Source of all values: a machine-learned model estimating the named method's output, not calculations or measurements. Some random noise has been added.

Here the pair binding energy (positive means attraction) for neutral pair from neutral constituents for the sodium-zirconium pair (Na$_\text{Si}$–Zr$_\text{i}$) in diamond cubic elemental silicon is given by surrogate HSE as 2.54 eV.
This section concerns the Sn-on-Si substitution at the interface between VGe2 (CrSi2 type) and SiGe(100) (remark: an idealized interface), whose segregation energy (minimum dopant energy over interface sites minus its energy within the semiconductor) in surrogate r²SCAN is -0.11 eV.
For the interface segregation energy (referenced to the dopant inside the semiconductor, negative if the best interface site attracts it) for an interstitial C atom at an interface site in the HfMo2/Si(110) stack (remark: an idealized interface), the surrogate r²SCAN value is -2.8 eV.
With the surrogate HSE functional, the binding energy (positive if they attract) (between neutral defects) for the Au-Sc pair (Au_i–Sc_i) in silicon-I works out to about 1.2 eV.
Property: work of separation (relaxed, with the impurity staying on whichever surface gives the lower energy); system: Nb2O5(111) coated with TiN(001), with 5.0e14 S atoms per square centimetre at the boundary (remark: not checked against measurements); surrogate r²SCAN value: about 0.23 J/m^2.
The table lists the surrogate r²SCAN interfacial segregation energy (energy at the preferred interface site, taking the semiconductor interior as zero) for Au at an interstitial site placed at the Sr (fcc)-on-Si(100) interface (remark: an idealized interface) as -4.2 eV.
If you need the E_bind for neutral defects (energy released on pairing) for Ni on Si's site next to interstitial Pd in diamond cubic Si (Fd-3m), surrogate HSE gives 1.49 eV.
The surrogate HSE binding energy (positive if they attract) (between neutral defects) for a substitutional Sr impurity at the Be site paired with a substitutional Ag impurity at the Be site in bromellite (beryllium oxide) is about 0.3 eV.
Entry for a defect pair of interstitial Mn and a Cr dopant on a Ge site in zinc blende Si$_{0.5}$Ge$_{0.5}$ (alloy with ordered site occupancy): surrogate HSE pair binding energy (neutral pair from neutral constituents, energy cost of separating the pair) = about 2.2 eV.
The entry for the Fe_i–C_Ge complex in diamond-cubic Ge records the surrogate HSE binding energy (positive if they attract) (between neutral defects) as 1.5 eV.
